Estimates, from a fitted model

# ML-estimated band gap [eV]; ML-estimated highest phonon frequency [cm⁻¹]; ML-estimated room-temperature thermal conductivity [W m⁻¹ K⁻¹]; ML-estimated Debye temperature [K]; ML-estimated bulk modulus [GPa]
P2₁ CoGe₃As₃ is 0.53, 300, 2.90, 342, 77
Cl6H7 is 8.5, 2300, 2.16, 163, 4.86
LuPTe₂O₈ is 4.4, 1000, 1.54, 305, 59
Tc₃ZnO₇ is 1.4, 790, 4.86, 445, 174
Fd-3m Zn0.388Mn0.582Fe1.98S4 is 0.58, 390, 3.01, 356, 79
K₃Ta₂As₀.₉₅P₀.₀₅Se₁₁ is 1.6, 350, 0.66, 159, 19.0
TiTaScO₆ is 3.7, 870, 4.79, 576, 185
EuLiAsS₄ is 1.7, 440, 1.34, 237, 34.7
Cu₂Sn₀.₆₈Si₀.₃₂S₃ is 1.4, 500, 1.76, 303, 75
Y0.7Er0.3VO4 is 3.6, 900, 7.1, 451, 133
MgPrPS is 1.9, 330, 2.58, 359, 69
Sr₇Br₃O₉F₅ is 4.2, 700, 1.14, 302, 58
MgCu₁.₉Rh₀.₁O₃ is 1.0, 600, 5.2, 470, 112
Se₀.₃N₀.₇ is 2.9, 1700, 3.15, 172, 11.3
As0.11P0.89 is 0.30, 480, 10.3, 303, 27.9
Au₂S₀.₈O₀.₂ is 2.1, 490, 1.76, 87.5, 53